Output of a DFT surrogate:

formula  symmetry  theory  density of states effective mass for electrons [m_0]
B12F8IO2Ti  Fdd2  ML-r2SCAN+rVV10  4.6
As2CoO11P2  P21/c  ML-r2SCAN+U  0.83
Br4Sn  P21/c  ML-r2SCAN+rVV10  0.59
Ga2MgS6Se  C2/c  ML-r2SCAN meta-GGA  1.63